crystal & theory & n-type barrier height [eV] \\
\hline
Re(0001) on Si2N2O(110) (sinoite structure) & ML-r2SCAN+rVV10 with HSE06 band edges & 4.09 \\
Ir(001) deposited on Li$_{3}$PO$_{4}$(010) & ML-r2SCAN+rVV10 with HSE06 band edges & 4.58 \\